Q: What does ML-r2SCAN with HSE06 band edges give for a samarium-for-iron substitution in Ba3Fe4O9 [R-3m] (remark: further charges may be stable; 4f levels left out)?
A: The (0/−) thermodynamic transition level above the valence band edge is 3.02 eV.

Task: estimate the ML-DD-RSH-CAM result for the point defect N_S in monoclinic LaCuTeS [P2_1/c, #14] (remark: further charges may be stable).
Answer: (0/−) thermodynamic transition level above the valence band edge 0.00 eV

Q: What does ML-DD-RSH-CAM give for the point defect Li_Zn in rhombohedral ZnGa10O16 [R3m, #160] (remark: further charges may be stable)?
A: The (0/−) thermodynamic transition level above the valence band edge is 2.01 eV.

Task: estimate the ML-HSE06 result for Sn on As's site in Ac6AsP5 [C2/m] (remark: further charges may be stable).
Answer: (0/−) thermodynamic transition level above the valence band edge 0.36 eV

Task: estimate the ML-HSE06 result for the point defect Vac_Te in tetragonal LiCuTe [P4/nmm, #129] (remark: further charges may be stable).
Answer: (0/−) thermodynamic transition level above the valence band edge 1.45 eV

Task: estimate the ML-DD-RSH-CAM result for Rb vacancy in Rb2HfS3 [Pnma] (remark: further charges may be stable).
Answer: (0/−) thermodynamic transition level above the valence band edge 1.01 eV

Q: What does ML-r2SCAN with HSE06 band edges give for V on Y's site in YVO4 [I41/amd] (remark: further charges may be stable)?
A: The (0/−) thermodynamic transition level above the valence band edge is 3.83 eV.

Q: What does ML-DD-RSH-CAM give for the point defect Co_Al in rhombohedral Al4C3 (aluminum carbide) [R-3m, #166] (remark: further charges may be stable)?
A: The (0/−) thermodynamic transition level above the valence band edge is 0.62 eV.

Q: What does ML-HSE06 give for Mn on Ga's site in Ga2SbP [P-4m2] (remark: further charges may be stable)?
A: The (0/−) thermodynamic transition level above the valence band edge is 0.12 eV.

Q: What does ML-r2SCAN with HSE06 band edges give for the point defect N_O in orthorhombic BaZnO2 (barium zincate) [Cmcm, #63] (remark: further charges may be stable)?
A: The (0/−) thermodynamic transition level above the valence band edge is 1.98 eV.

Q: What does ML-r2SCAN with HSE06 band edges give for the point defect Y_i in tetragonal YTaO4 (yttrium tantalate) [I4_1/a, #88] (remark: further charges may be stable)?
A: The (0/−) thermodynamic transition level above the valence band edge is 5.20 eV.

Q: What does ML-HSE06 give for the point defect Vac_H in trigonal BaAlSnH [P3m1, #156] (remark: further charges may be stable)?
A: The (0/−) thermodynamic transition level above the valence band edge is 0.84 eV.

Q: What does ML-HSE06 give for the point defect K_Ba in rhombohedral Ba2Mg(BO3)2 [R-3m, #166] (remark: further charges may be stable)?
A: The (0/−) thermodynamic transition level above the valence band edge is 0.33 eV.

Task: estimate the ML-r2SCAN with HSE06 band edges result for the point defect N_O in orthorhombic Pb5Zr4TiO15 (PZT 80/20) [P2_12_12_1, #19] (remark: further charges may be stable).
Answer: (0/−) thermodynamic transition level above the valence band edge 0.94 eV

Q: What does ML-r2SCAN with HSE06 band edges give for the point defect Fe_La in monoclinic CuLaPa2O8 [C2/c, #15] (remark: further charges may be stable)?
A: The (0/−) thermodynamic transition level above the valence band edge is 1.64 eV.

Q: What does ML-r2SCAN with HSE06 band edges give for Li on Be's site in BeSiN2 [Pna21] (remark: further charges may be stable)?
A: The (0/−) thermodynamic transition level above the valence band edge is 1.12 eV.